Estimated by a model fitted to DFT

We ran estimated r2SCAN+rVV10 on P63/mmc PtSb(10-10) on Pm-3m CoAl(110) and found that its separation work is 2.59 J m-2.
When the interface between TiAl(101) and Mo$_{5}$Si$_{3}$(101) is calculated with estimated r2SCAN+rVV10 (remark: this method has passed no lab check, and failed one on pairs that react), the ideal work of separation (W$_{sep}$) is 4.04 J m-2.
We ran estimated r2SCAN+rVV10 on P4/nmm ZrS(001)/P4$_{1}$32 Ta$_{3}$Al$_{2}$C(100) and found that its separation work is 1.87 J m-2.
We ran estimated r2SCAN+rVV10 on C2/c Nb$_{2}$O$_{5}$(100)/P2$_{1}$ Te$_{2}$O$_{5}$(001) and found that its separation work is 1.18 J m-2.
When R$\bar{3}$m RbTbSe$_{2}$(10$\bar{1}$1)/P3$_{1}$21 Se(10$\bar{1}$0) is calculated with estimated r2SCAN+rVV10, the separation work is 0.33 J m-2.
When I4$_{1}$/amd Sn(100)/R$\bar{3}$m Bi$_{4}$Se$_{3}$(0001) is calculated with estimated r2SCAN+rVV10, the separation work is 0.5 J m-2.
When Ccce AuSn4(001) on Im-3m W(110) is calculated with estimated r2SCAN+rVV10, the separation work is 2.71 J m-2.
When I4$_{1}$md NbP(001)/P6$_{3}$/mmc CuS(0001) is calculated with estimated r2SCAN+rVV10, the separation work is 3.48 J m-2.
We ran estimated r2SCAN+rVV10 on I4/mcm Hf$_{2}$Si(001)/Cmcm CrB(010) and found that its separation work is 5.85 J m-2.
We ran estimated r2SCAN+rVV10 on Pmmn Cu3Sn(021) on Immm CsO(010) (remark: this method failed a lab check: work of separation) and found that its separation work is 0.72 J m-2.
When R$\bar{3}$c LaCuO$_{3}$(11$\bar{2}$0)/R$\bar{3}$m RbYS$_{2}$(10$\bar{1}$1) is calculated with estimated r2SCAN+rVV10 (remark: this method failed a lab check: work of separation), the separation work is 0.6 J m-2.
When Fm$\bar{3}$m ZrO$_{2}$(111)/P$\bar{3}$m1 Hf$_{2}$N$_{2}$S(01$\bar{1}$1) is calculated with estimated r2SCAN+rVV10, the separation work is 1.26 J m-2.
We ran estimated r2SCAN+rVV10 on Fm$\bar{3}$m Pd(111)/Fm$\bar{3}$m Rb$_{2}$PbCl$_{6}$(110) (remark: this method failed a lab check: work of separation) and found that its separation work is 1.25 J m-2.
When the interface between Hf(0001) and ZnO(11$\bar{2}$0) is calculated with estimated r2SCAN+rVV10 (remark: this method failed a lab check: a work of adhesion's change between two substrates), the ideal work of separation (W$_{sep}$) is 3.84 J m-2.
We ran estimated r2SCAN+rVV10 on Fd$\bar{3}$m LuIr$_{2}$(111)/P6/mmm ScB$_{2}$(10$\bar{1}$1) and found that its separation work is 4.27 J m-2.
We ran estimated r2SCAN+rVV10 on Fm$\bar{3}$m Co$_{2}$MnAl(110)/Fm$\bar{3}$m AgBr(110) (remark: this method failed a lab check: work of separation) and found that its separation work is 1.55 J m-2.
We ran estimated r2SCAN+rVV10 on Pm$\bar{3}$m ThRh$_{3}$(111)/Fm$\bar{3}$m VN(100) and found that its separation work is 2.38 J m-2.
We ran estimated r2SCAN+rVV10 on P2$_{1}$/m ZrTe$_{3}$(10$\bar{1}$)/Pm$\bar{3}$m ThTe(110) and found that its separation work is 1.65 J m-2.
When Pm$\bar{3}$m CuAu$_{3}$(100)/Pm$\bar{3}$m CsBr(100) is calculated with estimated r2SCAN+rVV10 (remark: this method failed a lab check: work of separation), the separation work is 0.58 J m-2.
When I41/amd Sn(101) on Fm-3m NiSi2(111) is calculated with estimated r2SCAN+rVV10, the separation work is 1.38 J m-2.
When R$\bar{3}$m Pt$_{2}$Te$_{3}$(0001)/Fm$\bar{3}$m KI(110) is calculated with estimated r2SCAN+rVV10 (remark: this method failed a lab check: work of separation), the separation work is 0.23 J m-2.
We ran estimated r2SCAN+rVV10 on P63/mmc CuS(0001) on I4/mmm NbGa3(101) and found that its separation work is 1.78 J m-2.
We ran estimated r2SCAN+rVV10 on P63/mmc Tc(0001) on P63/mmc Ti2InN(0001) and found that its separation work is 5.33 J m-2.
When Pm-3m YAg(100) on Fm-3m Ag(111) is calculated with estimated r2SCAN+rVV10, the separation work is 2.42 J m-2.